compound; space group; theory; hole effective mass mh* [m_0]
LiBa3IrO6; C2/c, no. 15; ML-r²SCAN; 8
MgGd2PdO5; P4/mbm, no. 127; ML-r²SCAN; 2.7
C16H32Cl2Sc2N2O2; P-1, no. 2; ML-r2SCAN+rVV10; 12
CsNaBaBr4; P21/m, no. 11; ML-r2SCAN+rVV10; 1.7